| crystal | theory | remark | CBO (second layer − the first layer) [eV] |
|---|---|---|---|
| La0.5Bi0.5ScO3/LaScO3 on SrZr0.25Ti0.75O3(001) | an ML model of a dielectric-dependent hybrid+SOC | this method failed a lab check | 1.61 |
| YAlO3–BaxSr1−xTiO3 (x = 0.5) heterointerface, strained to K0.5Ag0.5Ta0.75Sb0.25O3 (001) | an ML model of a dielectric-dependent hybrid+SOC | this method failed a lab check | -3.03 |
| β-Al0.5In0.25Ga1.25O3/β-AlGaO3 on β-In0.25Ga1.75O3(010) | an ML model of a dielectric-dependent hybrid+SOC | this method failed a lab check | 0.77 |
| BaSnO3–BaHfxSn1−xO3 (x = 0.25) heterointerface, strained to Ba0.5Pb0.5SnO3 (001) | an ML model of a dielectric-dependent hybrid+SOC | this method failed a lab check | 1.55 |
| BaSnO3–SrZrxSn1−xO3 (x = 0.5) heterointerface, strained to Ba0.5Pb0.5HfO3 (001) | an ML model of a dielectric-dependent hybrid+SOC | this method failed a lab check | 3.46 |
| β-Al0.5In0.5GaO3/β-In0.25Ga1.75O3 on β-Al0.25In0.25Ga1.5O3(010) | an ML model of a dielectric-dependent hybrid+SOC | this method failed a lab check | -0.14 |
| PbTiO3–PbSnO3 heterointerface, strained to NdGaO3 (001) | an ML model of a dielectric-dependent hybrid+SOC | this method failed a lab check | 0.26 |
| β-Ga2O3–β-Al0.25In0.5Ga1.25O3 heterointerface, strained to β-Al0.75In0.5Ga0.75O3 (001) | an ML model of a dielectric-dependent hybrid+SOC | this method failed a lab check | -0.09 |